Estimates for ideal, clean interfaces

Compound & Method & W_sep [J m⁻²] \\
\hline
film of Cu(111) [Fm-3m] on PtAl(111) [P213] & ML-r²SCAN+rVV10 & 3.29 \\